## Bi2 Hg1 Se4 (C2/m, monoclinic)
ML-r2SCAN+rVV10 results
hole effective mass mh*: 0.6 mₑ

## Al1 As7 In7 Na1 Te2 (P-1, triclinic)
ML-r2SCANh results
high-frequency dielectric constant: 10

## In12 La5 Nb18 Sn18 Ti12 (P6_3/mmc, hexagonal)
ML-r2SCAN meta-GGA results
shear modulus of elasticity: 65 GPa

## CoS bilayer
ML-r2SCAN+rVV10 results
remark: this method failed a lab check
work of separation: 0.41 J/m^2

## Ag1 O6 Ta2 (C2/m, monoclinic)
ML-HSE06 hybrid DFT results
estimated band gap Eg: 1.6 eV

## monolayer tin monoxide contacted by cobalt disilicide (110)
ML-r2SCAN+rVV10 results
Wad (unrelaxed): 1.4 J/m^2

## Al1 Mg1 Si1 (P4/nmm, tetragonal), (100) surface plane
ML-r2SCAN meta-GGA results
work function φ: 4.0 eV

## P0.87Ti0.13O2.43 glass
ML-r2SCAN+rVV10 results
remark: a learned potential made the glass
elastic modulus: 59 GPa

## Ge2 O6 Th1 (Pbcn, orthorhombic)
ML-r2SCAN+rVV10 results
average lattice thermal conductivity κL at 300 K without isotope scattering (Boltzmann transport equation, r2SCAN): 8 W/mK

## Ba1 Ge3 O10 Sc2 (P2_1/m, monoclinic)
ML-r2SCAN meta-GGA results
remark: without LO-TO splitting
maximum zone-center phonon frequency (no LO-TO splitting): 885 cm^-1

## Ca6 Nb1 O8 (Cmmm, orthorhombic), (010) surface plane, from the bulk band edges
ML-r2SCAN meta-GGA results
ionization potential (IP): 2.5 eV

## germanium selenide (100)/SiGe (110) junction
ML-r2SCAN+rVV10 with HSE06 band edges results
valence band offset ΔEv (positive if lower in SiGe): -0.5 eV

## a-SiO2/a-HfO2 (oxide layer: 50% Th + 50% Tb)
ML-r2SCAN meta-GGA results
remark: a learned potential made the glass; this method failed a lab check; the HfO2 is largely crystalline
threshold-voltage change (ΔVTH): -0.38 V

## Ge2 Ta1 Y2 (P4_2/m, tetragonal)
ML-r2SCAN meta-GGA results
formation energy per atom: -0.7 eV per atom

## Cs2 La1 Se4 Y1 (P2/m, monoclinic)
ML-r2SCAN meta-GGA results
formation energy per atom: -2.1 eV per atom

## C2 O12 Sn1 W5 (P-1, triclinic), (102) surface plane
ML-r2SCAN+U results
specific surface energy: 0.6 J/m^2